ML estimates for real and hypothetical materials (not simulated directly).

## Ga2GeAs2 [R3m], neutral As vacancy, As-rich
ML-r2SCAN results
formation energy E_f: 3.26 eV

## full-Heusler Pd2HfGa, V_Ga^{0}, Ga-rich
ML-r2SCAN results
formation energy E_f: 2.03 eV

## hexagonal LiNi3B2 [P6422, No. 181], V_Li^{0}, Li-rich
ML-r2SCAN results
formation energy E_f: 1.36 eV

## hexagonal ErZrN2 [P63/mmc, No. 194], V_N^{0}, N-rich
ML-r2SCAN results
formation energy E_f: 4.09 eV